{"compound": "Fm-3m Yb(100) on Pbca HfO2(010), fit 2", "method": "ML-r2SCAN+rVV10 with HSE06 band edges", "remark": "this method failed a lab check", "ΦBn [eV]": 1.05}
{"compound": "ZrIr3(110) (Pm-3m)/PbSe(110) (Fm-3m) interface", "method": "ML-r2SCAN+rVV10 with HSE06 band edges", "remark": "this method failed a lab check", "ΦBn [eV]": -0.11}
{"compound": "MgB2(10-10) (P6/mmm)/Mg3Sb2(0001) (P-3m1) interface", "method": "ML-r2SCAN+rVV10 with HSE06 band edges", "remark": "this method failed a lab check", "ΦBn [eV]": 0.19}
{"compound": "R-3m HgIn(11-20) on R-3m RbHoS2(0001), fit 2", "method": "ML-r2SCAN+rVV10 with HSE06 band edges", "remark": "this method failed a lab check; 4f levels left out", "ΦBn [eV]": 2.80}
{"compound": "I4/mmm WSi2(001) on P63/mmc Li3P(10-10), fit 2", "method": "ML-r2SCAN+rVV10 with HSE06 band edges", "remark": "this method failed a lab check", "ΦBn [eV]": 0.10}
{"compound": "TiSi(001) (Pnma)/HfZrO4(001) (P21) [ferroelectric hafnia (100)] interface", "method": "ML-r2SCAN+rVV10 with HSE06 band edges", "remark": "this method failed a lab check", "ΦBn [eV]": 1.43}
{"compound": "MoP(10-10) (P-6m2)/LaAlO3(100) (Pm-3m) interface, fit 2", "method": "ML-r2SCAN+rVV10 with HSE06 band edges", "remark": "this method failed a lab check", "ΦBn [eV]": 1.40}
{"compound": "P63/mmc Pt2Si3(0001) on P4mm PbTiO3(100)", "method": "ML-r2SCAN+rVV10 with HSE06 band edges", "remark": "this method failed a lab check", "ΦBn [eV]": 0.36}
{"compound": "Bi2Ir2O7(111) (Fd-3m)/ZrO2(110) (Fm-3m) interface", "method": "ML-r2SCAN+rVV10 with HSE06 band edges", "remark": "this method failed a lab check", "ΦBn [eV]": 2.25}
{"compound": "PtSi(101) (Pnma)/Si2CN4(100) (Aea2) interface", "method": "ML-r2SCAN+rVV10 with HSE06 band edges", "remark": "this method failed a lab check", "ΦBn [eV]": 3.54}
{"compound": "Ti2AlN(0001) (P63/mmc)/SrZrO3(100) (Pm-3m) interface, fit 4", "method": "ML-r2SCAN+rVV10 with HSE06 band edges", "remark": "this method failed a lab check", "ΦBn [eV]": 0.64}
{"compound": "WSi2(001) (I4/mmm)/Rb2PtC2(10-10) (P-3m1) interface", "method": "ML-r2SCAN+rVV10 with HSE06 band edges", "remark": "this method failed a lab check", "ΦBn [eV]": 1.41}
{"compound": "NiSi2(111) (Fm-3m)/SiGe(110) (F-43m) interface", "method": "ML-r2SCAN+rVV10 with HSE06 band edges", "remark": "this method failed a lab check", "ΦBn [eV]": 0.76}
{"compound": "PdSi(011) (Pnma)/BaNiO3(10-10) (P63/mmc) interface", "method": "ML-r2SCAN+rVV10 with HSE06 band edges", "remark": "this method failed a lab check", "ΦBn [eV]": 0.55}
{"compound": "VTc(100) (Pm-3m)/BaCd2Sb2(0001) (P-3m1) interface", "method": "ML-r2SCAN+rVV10 with HSE06 band edges", "remark": "this method failed a lab check", "ΦBn [eV]": 0.09}
{"compound": "C2/m CuAl(11-2) on Fm-3m KBr(100)", "method": "ML-r2SCAN+rVV10 with HSE06 band edges", "remark": "this method failed a lab check", "ΦBn [eV]": 1.95}
{"compound": "NbAs2(10-1) (C2/m)/BiTaO4(010) (Pnna) interface", "method": "ML-r2SCAN+rVV10 with HSE06 band edges", "remark": "this method failed a lab check", "ΦBn [eV]": 2.73}
{"compound": "ScS(100) (Fm-3m)/SrZrO3(010) (Pnma) interface", "method": "ML-r2SCAN+rVV10 with HSE06 band edges", "remark": "this method failed a lab check", "ΦBn [eV]": 0.48}
{"compound": "YPt3(100) (Pm-3m)/HfO2(111) (Fm-3m) interface", "method": "ML-r2SCAN+rVV10 with HSE06 band edges", "remark": "this method failed a lab check", "ΦBn [eV]": 2.10}
{"compound": "ErAs(100) (Fm-3m)/MgTi2O5(001) (Cmcm) interface", "method": "ML-r2SCAN+rVV10 with HSE06 band edges", "remark": "this method failed a lab check; 4f levels left out", "ΦBn [eV]": 0.71}
{"compound": "Fe2B(001) (I4/mcm)/Bi2O2Se(101) (I4/mmm) interface", "method": "ML-r2SCAN+rVV10 with HSE06 band edges", "remark": "this method failed a lab check", "ΦBn [eV]": -0.56}
{"compound": "NbN(100) (Fm-3m)/Bi2MoO6(110) (Pca21) interface", "method": "ML-r2SCAN+rVV10 with HSE06 band edges", "remark": "this method failed a lab check", "ΦBn [eV]": 0.07}
{"compound": "P213 CoSi(100) on I4/mmm Ba4As2O(001)", "method": "ML-r2SCAN+rVV10 with HSE06 band edges", "remark": "this method failed a lab check", "ΦBn [eV]": 0.36}
{"compound": "W2B(101) (I4/mcm)/HfS2(0001) (P-3m1) interface", "method": "ML-r2SCAN+rVV10 with HSE06 band edges", "remark": "this method failed a lab check", "ΦBn [eV]": 0.25}